Q: What does ML-r2SCAN meta-GGA give for YSnAu2 in Amm2?
A: The α<sub>s</sub> (opaque sample) is 38.9 %.

Q: What does ML-r2SCAN meta-GGA give for NiTaAu<sub>4</sub> in F-43m?
A: The real dielectric function ε<sub>1</sub>(633 nm) is 0.3.

Q: What does ML-r2SCAN meta-GGA give for Y3MgAlTe7 in P63?
A: The mass density is 5.42 g/cc.

Q: What does ML-r2SCAN meta-GGA give for Ba<sub>3</sub>MgAu<sub>5</sub> in Pmmn?
A: The C<sub>abs</sub>/V of a small sphere in water (700–1350 nm) is 7.75 μm²/μm³.